Output of a DFT surrogate:

Task: estimate the ML-r2SCAN meta-GGA result for the Ta3Os/a-HfSiO4 interface (remark: a learned potential made the glass; this method failed a lab check).
Answer: EWF 4.1 eV